According to ML-r2SCAN+rVV10, PTe (space group #36) has an effective mass of a hole (m*h) of 0.67 mₑ.

At the ML-r2SCAN+rVV10 level, Y₈BeHg₃Ge₂S₁₀ (space group #139) shows a predicted electronic band gap of 0.00 eV.

According to ML-r2SCAN meta-GGA, a CuSb₃Pd₄Pt₆(01-11) slab (space group #164) has a surface formation energy of 1.19 J m⁻².

According to ML-r2SCAN meta-GGA, Ga27AsN26 (space group I-4m2) has a predicted electronic band gap of 1.39 eV.